Rough figures, taken from calculations and perturbed at random.

For sulfur substituted for germanium or silicon at the interface of Ge grown on Si(001) (sheet concentration of 1.69×10¹⁴ atoms/cm²), the E_rel (substitutional, Ge atomic layer 2, main interface site = 0) at the approximate r²SCAN level of theory is about 0.1 eV.
Next is Tl_Ge or Tl_Si at the interface between Si and the Si0.75Ge0.25(001) substrate (sheet concentration of 1.66×10¹⁴ atoms/cm²) (remark: the alloy is an ordered stand-in), where approximate r²SCAN puts the energy with respect to the main interfacial site when replacing silicon in the first atomic layer of Si0.75Ge0.25 at about 0.04 eV.
The entry for bismuth occupying the germanium site at the interface of GaAs grown on (001)-oriented germanium (sheet concentration of 1.55×10¹⁴ atoms/cm²) records the approximate r²SCAN E_rel (substitutional, Ge atomic layer 2, main interface site = 0) as about 0.13 eV.
The approximate HSE06 value of the energy with respect to the main interfacial site when replacing gallium in the first atomic layer of In0.5Ga0.5P for Cd substituting for Ga or In at the In0.5Ga0.5P/GaAs(001) interface (sheet concentration of 1.56×10¹⁴ atoms/cm²) is about 0.02 eV.
The approximate r²SCAN result for the energy on the Ga site in the eighth atomic layer of In0.5Ga0.5P relative to the main interface site of beryllium incorporated on aluminum, gallium or indium sites at the interface between In0.5Al0.5P and the In0.5Ga0.5P(001) substrate (sheet concentration of 1.55×10¹⁴ atoms/cm²) is about 0.00 eV.
Next is O in place of N at the interface of In0.25Ga0.75N on GaN(0001) (2.85×10¹⁴ per cm²), where approximate r²SCAN puts the energy on the N site in the fourth atomic layer of GaN relative to the main interface site at 0.38 eV.
